| formula | symmetry | system | functional | remark | result |
|---|---|---|---|---|---|
| monoclinic RbBa3SbO6 | C2/m, No. 12 | - | ML-DFT-r2SCAN | - | B0 76 GPa |
| Y4Ce3MgS8 | R-3m | - | ML-DFT-HSE06 | - | estimated band gap Eg 0.00 eV |
| P-6m2 TaN(10-10) on top of I4/mmm KAgO(110) | - | - | ML-r2SCAN+rVV10 | this method failed a lab check | interfacial work of separation 0.65 J/m^2 |
| tetragonal TaGe | I4_1md, No. 109 | - | ML-DFT-r2SCAN | without LO-TO splitting | highest optical phonon frequency at Γ 268 cm⁻¹ |
| VCr3As4 | Pm | - | ML-DFT-r2SCAN | - | average linear thermal expansion coefficient at 300 K 12.9 10⁻⁶/K |
| amorphous As57Hf25In18 oxide | - | - | ML-r2SCAN+rVV10 | a learned potential made the glass | volumetric mass density 5.73 g/cm3 |
| orthorhombic RbCuZrS3 | Cmcm, No. 63 | - | ML-DFT-HSE06 | - | high-frequency dielectric constant 6.23 |
| Cd3CuPt4F20 | Pnma | - | ML-DFT-r2SCAN | - | hole effective mass 14.0 m_0 |
| glassy Ga40Se36Si22S2 | - | - | ML-r2SCAN+D3 | a learned potential made the glass | estimated band gap excluding tail states 1.80 eV |
| NaCaP3O9 | P-1 | - | ML-DFT-r2SCAN | - | hole effective mass 9.9 m_0 |
| crystalline Be3Hf/amorphous ZrO2 gate stack | - | - | ML-DFT-r2SCAN | a learned potential made the glass | unrelaxed work of adhesion 3.97 J/m^2 |
| Gd2Mn2O7 | Ima2 | - | ML-DD-r2SCANH with spin-orbit coupling | - | estimated band gap Eg 2.75 eV |
| a-SiO2/a-HfO2 heterostructure with a ternary oxide interlayer of 75 cation% V and 25 cation% Hg | - | - | ML-DFT-r2SCAN | a learned potential made the glass; this method failed a lab check; the HfO2 is largely crystalline | threshold-voltage change (ΔVTH) -0.451 V |
| chalcopyrite CuBS2 | - | antisite S on the B sublattice | ML-DFT-HSE06 | further charges may be stable | ε(+1/0) − Ev 0.36 eV |
| Zr2Pd on AlGaN2(000-1) | - | - | ML-r2SCAN with HSE06 band edges | this method failed a lab check | electron injection barrier 1.30 eV |
| Zn(0001)/MgTiO3(10−14) (ilmenite structure) interface | - | - | ML-r2SCAN+rVV10 with HSE06 band edges | - | electron injection barrier 0.90 eV |
| triclinic Ag2SnF6 | P-1, No. 2 | - | ML-r2SCAN+rVV10 | - | enthalpy of formation -2.06 eV/atom |
| monolayer antimonene on Sn(100) | - | - | ML-r2SCAN+rVV10 with HSE06 band edges | this method failed a lab check | electron injection barrier 0.74 eV |
| triclinic HgZnFe(AsO4)2(O2) | P-1, No. 2 | (100) face, from the bulk band edges | ML-r2SCAN+U | - | IP 7.87 eV |
| tetragonal Pd8AuAl | P4/m, No. 83 | - | ML-DFT-r2SCAN | - | ωp 4.63 eV |
| Zr(0001)/La2SiO5(−101) (X1 oxyorthosilicate structure) interface | - | - | ML-r2SCAN+rVV10 with HSE06 band edges | - | electron injection barrier 1.72 eV |
| orthorhombic Sr2GeSe4 | Ama2, No. 40 | Au-for-Ge substitution, at the chemical potential limit most favorable to the defect | ML-r2SCAN+rVV10 with HSE06 band edges | further charges may be stable | defect formation energy at mid-gap 1.88 eV |
| trigonal Mg10Hf13N24 | P-3m1, No. 164 | - | ML-DFT-r2SCAN | - | B0 197 GPa |
| tetragonal LaNiRuB2C | I-4m2, No. 119 | - | ML-DFT-r2SCAN | - | ωp 4.13 eV |